# A fitted model's guesses for known or invented materials (not simulated directly)

Calculations on Im-3m Nb(110) on P21/m HfSe3(001) with ML-r²SCAN+rVV10 with HSE06 band edges (remark: this method failed a lab check) yield an n-type Schottky barrier height of -0.06 eV.
With ML-r²SCAN+rVV10, we obtain for a dilute Cu solute in Sb (space group R-3m) an enthalpy of dissolution of the solute from its elemental form of 1.14 eV.